Machine-learning estimates, not calculations

orthorhombic Na2PtO2(011)/hexagonal K3Bi(0001)
functional: ML-r2SCAN+rVV10
work of interfacial separation: 0.7 J m⁻²

rutile RuO2(100)/cubic MgPd(110)
functional: ML-r2SCAN+rVV10
work of interfacial separation: 2.97 J m⁻²

tetragonal Pd4Se(001)/bcc Mo(100)
functional: ML-r2SCAN+rVV10
work of interfacial separation: 4.75 J m⁻²

tetragonal FeNi(100)/tetragonal Cu2ZnGeS4(110)
functional: ML-r2SCAN+rVV10
remark: this method failed a lab check: work of separation
work of interfacial separation: 1.9 J m⁻²